Surrogate-model predictions

surrogate r2SCAN+rVV10 run on ilmenite-type CaSnO₃ (0001)/orthorhombic BaPdS₂ (110) interface finished: work of separation = 0.7 J/m²
surrogate r2SCAN+rVV10 run on ferroelectric orthorhombic HfO₂ (110)/tetragonal CdZnTe₂ (112) [zincblende (110)] interface finished: work of separation = 0.6 J/m²
surrogate r2SCAN+rVV10 run on hexagonal Tc (101̄1)/hexagonal Ru (101̄0) interface finished: work of separation = 5.8 J/m²
surrogate r2SCAN+rVV10 run on tetragonal AlInAs₂ (112) [zincblende (110)]/orthorhombic SrSnO₃ (001) interface finished: work of separation = 1.7 J/m²
surrogate r2SCAN+rVV10 run on γ-AgI (110)/monoclinic Sr₂B₂O₅ (001) interface finished: work of separation = 0.3 J/m²
surrogate r2SCAN+rVV10 run on rock-salt NaI (110)/orthorhombic ThS₂ (100) interface finished: work of separation = 0.4 J/m²
surrogate r2SCAN+rVV10 run on cubic SrPd₂ (110)/orthorhombic AlInN₂ (100) [wurtzite (11-20)] interface (remark: this method failed a lab check: work of separation) finished: work of separation = 2 J/m²
surrogate r2SCAN+rVV10 run on CsCl-type PrCd (110)/fluorite-type NiSi₂ (110) interface finished: work of separation = 2.7 J/m²
surrogate r2SCAN+rVV10 run on tetragonal AgAlSe₂ (101)/cubic GeTe (110) interface finished: work of separation = 0.4 J/m²
surrogate r2SCAN+rVV10 run on cubic VH₂ (111)/rhombohedral KLaO₂ (101̄4) interface (remark: this method failed a lab check: work of separation) finished: work of separation = 0.6 J/m²
surrogate r2SCAN+rVV10 run on antiperovskite Ti₃AlN (111)/cubic KMnF₃ (111) interface (remark: this method failed a lab check: work of separation) finished: work of separation = 2.6 J/m²
surrogate r2SCAN+rVV10 run on rhombohedral Sb (0001)/cubic HfO₂ (110) interface (remark: this method failed a lab check: work of separation) finished: work of separation = 0.5 J/m²
surrogate r2SCAN+rVV10 run on hexagonal Ho (101̄0)/tetragonal BiOF (001) interface (remark: this method failed a lab check: work of separation) finished: work of separation = 2.8 J/m²
surrogate r2SCAN+rVV10 run on tetragonal InBi (001)/zircon-type TbAsO₄ (110) interface (remark: this method failed a lab check: work of separation) finished: work of separation = 0.3 J/m²
surrogate r2SCAN+rVV10 run on cubic NiAl (110)/tetragonal CoPt (001) interface finished: work of separation = 3.9 J/m²
surrogate r2SCAN+rVV10 run on scheelite-type SrZnF₄ (001)/γ-Bi₂MoO₆ (100) interface finished: work of separation = 0.8 J/m²